Estimated by a model fitted to DFT

formula; functional; remark; work of separation [J/m²]
CuAlTe2 (110) deposited on cubic GeTe (110); ML-r²SCAN+rVV10; -; 0.7
Fe (100) deposited on Mg2NF (001); ML-r²SCAN+rVV10; this method failed a lab check: work of separation; 2.3
Ru (0001)/WC-terminated ζ-Fe2N-structured W2C (110); ML-r²SCAN+rVV10; this method has passed no lab check, and failed one on pairs that react; 4.9
TaP (103) deposited on SrZnO2 (100); ML-r²SCAN+rVV10; this method failed a lab check: work of separation; 1.1
RbPrSe2 (10-14) deposited on cubic C (111); ML-r²SCAN+rVV10; -; 1.3
Pt3Sn (111)/TiO2-terminated cubic perovskite-structured BaTiO3 (001); ML-r²SCAN+rVV10; this method failed a lab check: a work of adhesion's change between two substrates; 1.1
Fm-3m CdF2(111) on F-43m BP(111)B; ML-r²SCAN+rVV10; -; 0.9
P63/mmc Nb2GaC(0001) on Cmc21 Bi2SiO5(100); ML-r²SCAN+rVV10; this method failed a lab check: work of separation; 4.3
Pm (0001) deposited on Co2FeAl (111); ML-r²SCAN+rVV10; -; 4
CuZn (110)/monoclinic tungsten trioxide-structured WO3 (001); ML-r²SCAN+rVV10; this method failed a lab check: a work of adhesion's change between two substrates; 0.8
PtSe2 (0001) deposited on Ca3GeO (110); ML-r²SCAN+rVV10; this method failed a lab check: work of separation; 1.1
LaZn5 (10-10) deposited on NiS (11-20); ML-r²SCAN+rVV10; -; 2.6
I4/mcm Ta2Ni(110) on P63/mmc Ti3Al(0001); ML-r²SCAN+rVV10; -; 5
TiB2 (0001) deposited on ZrSi (111); ML-r²SCAN+rVV10; -; 4.2
Ti3B4 (001) deposited on ZrAl3 (001); ML-r²SCAN+rVV10; -; 2.8
I41/a CaZnF4(001) on R-3c Ga2O3(01-12); ML-r²SCAN+rVV10; -; 1.9